Surrogate-model predictions

* monoclinic zirconium(IV) oxide [P2₁/c], Y–Ni defect pair (Y_Zr–Niᵢ): ML-HSE06 (remark: shallow levels aren't counted) charge-state transition level (2-/1-) under the CBM 0.06 eV
* A-lanthanum sesquioxide, Ca–Si defect pair (Ca_La–Si_La): ML-predicted HSE06 (remark: shallow levels aren't counted) charge-state transition level (0/1+) under the CBM 4.55 eV
* rock-salt magnesium monoxide, Hf–Na defect pair (Hf_Mg–Na_Mg): ML-estimated HSE06 (remark: shallow levels aren't counted) charge-state transition level (1-/0) under the CBM 0.4 eV
* HfSiO4 [I41/amd], Nb on Si's site next to Sn on Si's site: ML-estimated HSE06 (remark: shallow levels aren't counted) charge-state transition level (1+/2+) under the CBM 7.24 eV